A fitted model's guesses for known or invented materials (not first-principles results).

We ran ML-r²SCAN+rVV10 on orthorhombic chromium monoboride (010) deposited on tetragonal copper indium sulfide (110) (remark: this method failed a lab check) and found that its ideal work of separation is 2.5 J/m2.
When MoSi2-type TaNi<sub>2</sub>(112) deposited on fcc copper(100), fit 3 is calculated with ML-r²SCAN+rVV10 (remark: this method failed a lab check), the ideal work of separation is 3.9 J/m2.
We ran ML-r²SCAN+rVV10 on tetragonal Mo<sub>3</sub>B<sub>2</sub>(100) deposited on hexagonal tungsten diselenide (0001) (remark: this method failed a lab check) and found that its ideal work of separation is 1.3 J/m2.
When cubic MgPd(110) deposited on cubic rubidium chloride (100) is calculated with ML-r²SCAN+rVV10 (remark: this method failed a lab check), the ideal work of separation is 0.4 J/m2.